* In2GaCo7 in Cmcm, (010) surface: ML-DFT-r2SCAN E$_{ads}$ of NH$_{3}$ (r2SCAN) -0.56 eV
* FeNb7 in Fm-3m, (111) surface: an ML model of the study of adsorption in HSE06 (starting from r²SCAN's structures) adsorption energy E$_{ads}$ of F at the HSE06 level -2.09 eV
* Ca7WO7 in P4/nmm, (103) surface: ML-DFT-r2SCAN E$_{ads}$ of CO (r2SCAN) -2.35 eV
* (2 1 0)-oriented CrCoAs surface in Pnma: ML-DFT-r2SCAN r²SCAN ΔE$_{ads}$(Cl) -1.51 eV
* (1 1 0)-oriented ZrMo$_{3}$B$_{2}$C$_{2}$ surface in Amm2: ML-RPBE RPBE-calculated hydrogen adsorption energy ΔE_H* -0.57 eV
* (0 1 0)-oriented CuEuVO$_{4}$ surface in Cmcm: ML-DFT-r2SCAN r²SCAN ΔE$_{ads}$(H) -0.26 eV
* (11$\bar{2}$1)-oriented Pu$_{3}$Al$_{6}$Fe$_{12}$B$_{4}$ surface in P6/mmm: ML-RPBE RPBE-calculated hydrogen adsorption energy ΔE_H* -0.72 eV
* (0 0 1)-oriented CaAsSe surface in Pnma: ML-RPBE RPBE-calculated oxygen adsorption energy ΔE_O* 0.71 eV